Surrogate-model predictions

Formula & Symmetry & Case & Functional & Result \\
\hline
GeO2 & - & interstitial C in the 0 charge state, rutile & ML-r2SCAN & migration barrier 1.69 eV \\
ZrO2 & - & Zn interstitial carrying total charge +2, monoclinic & ML-predicted r2SCAN & hopping barrier for long-range diffusion 2.22 eV \\
CdTe & - & Pt(i) in charge state 0, zinc-blende & estimated r2SCAN & migration barrier 0.67 eV \\
silicon & - & Au_int [0] & surrogate r2SCAN & migration barrier 0.31 eV \\
SiC & F-43m & manganese hopping via vacancies, 3C, on Si's site, paired with a vacancy of Si, charge -1 & surrogate r2SCAN & kinetic barrier to long-range diffusion 4.56 eV \\
zinc-blende ZnS & - & interstitial F with charge +1 & estimated r2SCAN & migration barrier 1.23 eV \\
Ge & - & +2 state of vacancy-mediated Si_Ge (V_Ge partner), diamond-cubic & ML-predicted HSE06 & migration barrier 1.22 eV \\
wurtzite ZnO & - & interstitially diffusing Ti [+2] & ML-estimated r2SCAN & diffusion barrier 1 eV \\
CaF2 & Fm-3m & Zr(i) [0], fluorite-type & ML-r2SCAN & kinetic barrier to long-range diffusion 1.17 eV \\
θ-Al2O3 & - & Cu_Al–V_Al complex [-5] & ML-r2SCAN & migration barrier 2.14 eV \\
AlN & P63mc & interstitial Te diffusion, wurtzite, charge +2 & ML-estimated HSE06 & diffusion barrier 1.62 eV \\
Y3Al5O12 & Ia-3d & migration of interstitial iron, garnet, charge +1 & ML-estimated r2SCAN & migration barrier 0.49 eV \\
In2O3 & Ia-3 & interstitial Br with charge +3, bixbyite & estimated r2SCAN & hopping barrier for long-range diffusion 1.48 eV \\
Sc2O3 & Ia-3 & +2 state of Co(i), bixbyite & estimated HSE06 & rate-limiting migration barrier 1.47 eV \\
ZnSe & F-43m & Ru on interstitial sites carrying total charge +2, zinc-blende & ML-estimated r2SCAN & migration enthalpy 1.05 eV \\
litharge-type SnO & - & interstitial Co carrying total charge 0 & ML-r2SCAN & migration barrier 0.6 eV \\